Estimates, from a fitted model

# ML-estimated Debye temperature θ_D [K]; ML-estimated thermal conductivity k [W/(m K)]
Ti1.11Mn1.89 = 461 14.4
Na<sub>2</sub>AuGe [No. 63] = 198 7.6
Cr<sub>2</sub>Cs<sub>2</sub>Nb<sub>6</sub>Se<sub>15</sub> = 195 0.90
Sr<sub>3</sub>Ta<sub>2</sub>CuO<sub>9</sub> = 385 2.65
CeAg2.2Si0.8Ge1.2 = 260 11.8
Si3Ru7 = 426 10.8
Ge<sub>5</sub>Mo<sub>4</sub> = 482 10.1
Ti<sub>0.99</sub>Zr<sub>0.01</sub>O<sub>2</sub> = 756 6.6